ML-DD-RSH-CAM predicts that Cr on Al's site in AlN (P63mc) (remark: further charges may be stable) has a transition level above valence band (0/-1) of 4.04 eV.
ML-r2SCAN with HSE06 band edges gives antisite S on the Al sublattice in tetragonal AlPS4 (I-4) (remark: further charges may be stable) a transition level above valence band (0/-1) of 1.51 eV.
ML-r2SCAN with HSE06 band edges gives Ni on Ga's site in KGa3As2Se2 (P-4m2) (remark: further charges may be stable) a transition level above valence band (0/-1) of 0.45 eV.
ML-DD-RSH-CAM predicts that a Se vacancy defect in orthorhombic MgCd2Se3 (Cmc21) (remark: further charges may be stable) has a transition level above valence band (0/-1) of 3.08 eV.
ML-r2SCAN with HSE06 band edges gives a Na-for-Sr substitution in monoclinic Sr2Zr3O8 (C2/m) (remark: further charges may be stable) a transition level above valence band (0/-1) of 1.16 eV.
ML-r2SCAN with HSE06 band edges gives an Al-for-Si substitution in tetragonal ZnSiAs2 (I-42d) (remark: further charges may be stable) a transition level above valence band (0/-1) of 0.03 eV.
ML-r2SCAN with HSE06 band edges gives Cd on Ti's site in Cd2TiSe4 (P4322) (remark: further charges may be stable) a transition level above valence band (0/-1) of 0.19 eV.
ML-r2SCAN+rVV10 with HSE06 band edges gives a N-for-Te substitution in rhombohedral Ge8Te7Se (R3m) (remark: further charges may be stable) a transition level above valence band (0/-1) of 0.00 eV.
ML-HSE06 predicts that antisite Al on the Ca sublattice in monoclinic Ca4Al2Zr2O11 (C2) (remark: further charges may be stable) has a transition level above valence band (0/-1) of 5.07 eV.
ML-r2SCAN with HSE06 band edges gives H at an interstitial site in monoclinic YWN3 (P21/m) (remark: further charges may be stable) a transition level above valence band (0/-1) of 2.48 eV.
ML-r2SCAN with HSE06 band edges predicts that Na vacancy in KNaPbO4 (I41/a) (remark: further charges may be stable) has a transition level above valence band (0/-1) of 1.48 eV.
ML-r2SCAN with HSE06 band edges gives Ti on Nb's site in CuNbS3 (Pnma) (remark: further charges may be stable) a transition level above valence band (0/-1) of 0.06 eV.
ML-r2SCAN+rVV10 with HSE06 band edges gives a N-for-Se substitution in monoclinic BaB2Se4 (Cc) (remark: further charges may be stable) a transition level above valence band (0/-1) of 0.85 eV.
ML-r2SCAN with HSE06 band edges predicts that a Ga vacancy defect in orthorhombic SnGa4O7 (Pmn21) (remark: further charges may be stable) has a transition level above valence band (0/-1) of 1.51 eV.
ML-HSE06 gives a Fe-for-Zn substitution in orthorhombic Zn2TaN3 (Cmc21) (remark: further charges may be stable) a transition level above valence band (0/-1) of 3.25 eV.
ML-DD-RSH-CAM predicts that an O-for-N substitution in orthorhombic Cs2NdReN4 (Pmn21) (remark: further charges may be stable; 4f levels left out) has a transition level above valence band (0/-1) of 3.52 eV.
ML-r2SCAN with HSE06 band edges gives a Li-for-Ca substitution in orthorhombic Ca2TiO4 (Pnma) (remark: further charges may be stable) a transition level above valence band (0/-1) of 1.42 eV.
ML-r2SCAN with HSE06 band edges predicts that a Mn-for-Al substitution in monoclinic Al2Si2O7 (C2/c) (remark: further charges may be stable) has a transition level above valence band (0/-1) of 3.97 eV.
ML-DD-RSH-CAM predicts that a Se vacancy defect in monoclinic Cu2Ga2Se3Te (C2) (remark: further charges may be stable) has a transition level above valence band (0/-1) of 1.33 eV.
ML-DD-RSH-CAM gives an O vacancy defect in orthorhombic CaTiO3 (Pnma) (remark: further charges may be stable) a transition level above valence band (0/-1) of 4.73 eV.
ML-HSE06 predicts that a Co-for-Th substitution in monoclinic CsThS3 (C2/m) (remark: further charges may be stable) has a transition level above valence band (0/-1) of 0.70 eV.
ML-r2SCAN with HSE06 band edges gives a Ga-for-Y substitution in orthorhombic Y2ZnS4 (Pnma) (remark: further charges may be stable) a transition level above valence band (0/-1) of 2.86 eV.
ML-r2SCAN with HSE06 band edges gives a S-for-F substitution in orthorhombic BaClF (Pnma) (remark: further charges may be stable) a transition level above valence band (0/-1) of 3.13 eV.
ML-r2SCAN+rVV10 with HSE06 band edges gives a Ho-for-Mo substitution in triclinic MoS2 (P1) (remark: further charges may be stable; 4f levels left out) a transition level above valence band (0/-1) of 0.15 eV.